Estimated by a model fitted to DFT

zinc-blende cadmium(II) telluride (F4̄3m, cubic), migration of the Mo interstitial, neutral charge state | ML-r2SCAN | migration barrier 0.82 eV
α-quartz silicon dioxide (P3₂21, trigonal), (Zr_Si + Te_O) complex | ML-predicted HSE06 | E_bind ((Te_O–Zr_Si)³⁺ formed from Te_O²⁺ + Zr_Si⁰ + h⁺, positive = bound) 2.77 eV
diamond cubic elemental silicon, (Ti_Si + Te_Si) complex | ML-estimated HSE06 | E_bind ((Te_Si–Ti_Si)²⁺ formed from Te_Si²⁺ + Ti_Si⁰, positive = bound) 0.49 eV
zircon-type hafnium orthosilicate (I4₁/amd, tetragonal), V_O-mediated Se_O diffusion, 2+ charge state | estimated r2SCAN | migration barrier 3.03 eV
hafnium dioxide (Pca2₁, orthorhombic), (Zr_Hf + Be_Hf) complex | ML-HSE06 | E_bind (E_F = E_v + E_g/2, positive = bound) 0.12 eV
4H-carborundum, (Pt_C + Cu_Si) complex | estimated HSE06 | E_bind (n-type limit, E_F = E_c, positive = bound) 0.55 eV
C (Fd-3m), interstitial H next to interstitial Li | surrogate HSE06 (remark: shallow levels aren't counted) | double donor level (1+/2+) above E_v 0.16 eV
2H-tungsten disulphide, (In_W + Cl_S) complex | ML-estimated HSE06 | E_bind ((Cl_S–In_W)¹⁻ formed from Cl_S¹⁺ + In_W²⁻, positive = bound) 1.45 eV
ZB indium(III) phosphide, (Si_In + F_P) complex | estimated HSE06 | E_bind (neutral pair from neutral constituents, positive = bound) 0.84 eV
wurtzite GaN (P63mc), Ca on Ga's site next to Sr on Ga's site | surrogate HSE06 (remark: shallow levels aren't counted) | acceptor level (1−/0) above E_v 0.71 eV
anatase titania (I4₁/amd, tetragonal), (W_Ti + N_O) complex | ML-predicted HSE06 | E_bind ((N_O–W_Ti)⁷⁺ formed from N_O⁵⁺ + W_Ti²⁺, positive = bound) -0.83 eV
h-boron nitride, (V_B + Mg_B) complex | ML-estimated HSE06 | E_bind (neutral pair from neutral constituents, positive = bound) 3.91 eV
wurtzite aluminium nitride (P6₃mc, hexagonal), (Re_Al + K_Al) complex | ML-HSE06 (remark: shallow levels aren't counted) | acceptor level (1−/0) above E_v 3.11 eV
Cu2O (Pn-3m), Mg on Cu's site next to interstitial Fe | ML-HSE06 (remark: shallow levels aren't counted) | double donor level (1+/2+) above E_v 0.53 eV
CuAu-I ordered InGaAs₂ (P4̄m2, tetragonal), (O_As + Mn_Ga) complex, alloy with ordered site occupancy | surrogate HSE06 | E_bind (neutral pair from neutral constituents, positive = bound) 1.24 eV
α-quartz germanium oxide (P3₁21, trigonal), migration of the Sb interstitial, 1- charge state | ML-predicted r2SCAN | migration barrier 1.07 eV
hafnium zirconate (Pc, monoclinic), (Ca_Zr + Ag_Hf) complex, alloy with ordered site occupancy | ML-predicted HSE06 | E_bind ((Ag_Hf–Ca_Zr)³⁻ formed from Ag_Hf¹⁻ + Ca_Zr²⁻, positive = bound) 0.25 eV
wurtzite BeO (P63mc), Re on Be's site next to Y on Be's site | ML-HSE06 (remark: shallow levels aren't counted) | transition level (4−/3−) above E_v 9.49 eV
zinc-blende ZnSe (F4̄3m, cubic), (Hᵢ + Hf_Zn) complex | ML-HSE06 | E_bind (n-type limit, E_F = E_c, positive = bound) 0.74 eV
beta-gallia (C2/m, monoclinic), (Na_Ga + N_O) complex | ML-estimated HSE06 (remark: shallow levels aren't counted) | double donor level (1+/2+) above E_v 1.65 eV
rhombohedral perovskite lanthanum aluminum oxide, (Sr_La + F_O) complex | ML-HSE06 (remark: shallow levels aren't counted) | donor level (0/1+) above E_v 0.09 eV
2H-WSe2 (P63/mmc), As on W's site next to In on W's site | ML-HSE06 | E_bind (p-type limit, E_F = E_v, positive = bound) 0.43 eV
2H-molybdenum(IV) sulfide (P6₃/mmc, hexagonal), (V_Mo + Ca_Mo) complex | ML-predicted HSE06 | E_bind ((Ca_Mo–V_Mo)⁰ formed from Ca_Mo⁰ + V_Mo⁰, positive = bound) 2.41 eV
indium gallium zinc oxide (P2/m, monoclinic), (W_In + P_O) complex, alloy with ordered site occupancy | ML-predicted HSE06 | E_bind (p-type limit, E_F = E_v, positive = bound) -2.82 eV
disilicon dinitride oxide (Cmc2₁, orthorhombic), interstitial vanadium next to a substitutional Zr impurity at the Si site | estimated HSE06 | E_bind (p-type limit, E_F = E_v, positive = bound) 0.45 eV
ZrO2 (P21/c), Sb migration by the interstitial mechanism, monoclinic, charge +1 | ML-r2SCAN | migration barrier 2.17 eV
β-trisilicon tetranitride, (V_N + V_N) complex | ML-estimated HSE06 | E_bind ((V_N–V_N)²⁻ formed from V_N¹⁻ + V_N¹⁻, positive = bound) 0.9 eV
zinc-blende ZnTe, (P_Zn + C_Te) complex | ML-estimated HSE06 (remark: shallow levels aren't counted) | transition level (3−/1−) above E_v 1.96 eV
sapphire (aluminium oxide), (Sc_Al + Hf_Al) complex | ML-predicted HSE06 (remark: shallow levels aren't counted) | donor level (0/1+) above E_v 6.34 eV
calcium difluoride (Fm3̄m, cubic), (Liᵢ + B_Ca) complex | ML-HSE06 | E_bind (neutral pair from neutral constituents, positive = bound) 3.13 eV
zinc-blende GaAs (F-43m), Na on Ga's site next to Te on As's site | estimated HSE06 (remark: shallow levels aren't counted) | acceptor level (1−/0) above E_v 0.09 eV
LiTaO3 (R3c), Br migration by the interstitial mechanism, rhombohedral, charge +1 | estimated r2SCAN | migration barrier 1 eV